Approximate values from a learned model for known or invented materials

trigonal ordered Ba₀.₅Sr₀.₅ZnOSe in P3m1, Sr-site Y (Y_Sr) by ML-DD-RSH-CAM (remark: further charges may be stable) → ε(+/0) − E_v 3.98 eV
orthorhombic potassium zirconate in Pnma by ML-r²SCAN → estimated E_g 4.31 eV
CdZnTe₂(001)/CoSn₂ interface by ML-r2SCAN with HSE06 band edges (remark: this method failed a lab check) → electron Schottky barrier 0.69 eV
cubic Sc₃MgN (scandium magnesium nitride) in Pm3̄m by ML-r²SCAN → average linear thermal expansion coefficient at room temperature 8.7 ppm/K
rhombohedral rubidium niobate in R3̄, O-site N (N_O) by ML-r2SCAN with HSE06 band edges (remark: further charges may be stable) → ε(+/0) − E_v 1.96 eV
Si₂₅Ge₆.₁B₂.₇O₆₆.₂ glass by ML-r2SCAN+rVV10 (remark: a learned potential made the glass) → Young's modulus 58 GPa
monoclinic Sr₃Ga₂P₄ (strontium gallium phosphide) in C2/c, Sr-site Ba (Ba_Sr) by ML-r2SCAN with HSE06 band edges (remark: further charges may be stable) → ε(+/0) − E_v 0.01 eV
trigonal Ti₃Nb₂N₆ (titanium niobium nitride) in P31m by ML-r²SCAN → estimated E_g 0.00 eV
Si(110)/Zr₂Pd interface, with segregated P by ML-r²SCAN → interfacial energy σ -0.52 J/m²
Si₂₆.₃Zr₄.₅Zn₃.₈O₆₅.₄ glass by ML-r²SCAN (remark: a learned potential made the glass) → total dielectric constant (electronic + ionic) 5.56
In0.1875Ga0.8125Sb/In0.0625Al0.9375N on GaN(0001) by ML-HSE06+SOC (remark: this method failed a lab check) → VBO (In₀.₁₈₇₅Ga₀.₈₁₂₅Sb relative to In₀.₀₆₂₅Al₀.₉₃₇₅N) 2.54 eV
orthorhombic Ir₂Si (iridium silicide) in Pnma, (301) facet by ML-r²SCAN → γ_surf 2.25 J/m²
monoclinic C₉H₉ClO in P2₁/c by ML-r2SCAN+rVV10 → valence-band hole effective mass 6.9 m0
orthorhombic Ba₃SnS₅ (barium tin sulfide) in Pnma, Ba-site K (K_Ba) by an ML model of the study of a defect (r2SCAN+rVV10, against HSE06's band edges) (remark: further charges may be stable) → E_f(defect) at E_F = (E_V + E_C)/2 for the most favorable chemical potentials -0.23 eV
amorphous Hf65Si18Al17 oxide by ML-r2SCAN+rVV10 (remark: a learned potential made the glass) → material density 7.29 g/cm³
triclinic Sr₂CaIn₂As₂P₂ in P1̄ by ML-r2SCAN and r2SCAN+rVV10 → ε(0) 17.7
interface of CaZr₀.₅Ge₀.₅O₃ with AgNbO₃, pseudomorphic on KTaO₃(001) by an ML model of a dielectric-dependent hybrid+SOC (remark: this method failed a lab check) → VBO (CaZr₀.₅Ge₀.₅O₃ relative to AgNbO₃) -1.30 eV
orthorhombic ZrNbAs (zirconium niobium arsenide) in Pnma by ML-r²SCAN → Drude plasma energy ħΩ_p 3.16 eV
monoclinic Na₃Sr₂RuO₆ (sodium strontium ruthenium oxide) in C2/m, (511̄) facet by ML-r²SCAN → γ_surf 0.73 J/m²
orthorhombic BiAl₂O₅ (bismuth aluminum oxide) in Pnma by ML-HSE → estimated E_g 0.98 eV
orthorhombic ordered Li₂Sn₀.₅Ge₀.₅SbS₅ in Pnma, at a temperature of 300 K by ML-r2SCAN+rVV10 → lattice thermal conductivity κ_l in the absence of isotopic disorder 1.12 W m⁻¹ K⁻¹
tetragonal C₁₀H₁₆O₄S₂ in P4₁2₁2 by ML-r2SCAN+rVV10 → conduction-band effective mass 4.7 m0
orthorhombic Ca₂₄CuNi₇O₃₂ (calcium copper nickel oxide) in Fmmm, (010) facet by ML-r²SCAN → γ_surf 0.84 J/m²
In₃Ru/amorphous HfO₂ interface by ML-r²SCAN (remark: a learned potential made the glass) → work of separation W_sep without relaxation 0.48 J/m²
In₃GeSe glass by ML-r²SCAN (remark: a learned potential made the glass) → total dielectric constant (electronic + ionic) 29.9
Pbcm PbO(100) on Pna21 ZnGeN2(010) by ML-r2SCAN+rVV10 (remark: this method failed a lab check) → W_sep 0.50 J/m²
MnSbO2Cl in Cmcm by ML-r²SCAN → ion-clamped dielectric constant (r²SCAN) 4.57
monoclinic Mg₃Hf₂TiN₆ (magnesium hafnium titanium nitride) in C2/m by ML-r²SCAN → modulus of rigidity 153 GPa
amorphous Si67La24Al9 oxide by ML-HSE (remark: a learned potential made the glass) → estimated E_gap (incl. tail states) 5.78 eV
interface of β-AlGaO₃ with β-Ga₂O₃, pseudomorphic on β-Al₀.₇₅Ga₁.₂₅O₃(010) by an ML model of a dielectric-dependent hybrid+SOC (remark: this method failed a lab check) → VBO (β-AlGaO₃ relative to β-Ga₂O₃) -0.01 eV
ZnO(0001̄)/MgEr interface by ML-r²SCAN → interfacial energy σ -7.10 J/m²
Mg2GeSe4 in Pnma, Ni on Ge's site by ML-HSE (remark: further charges may be stable) → ε(0/−) − E_v 0.60 eV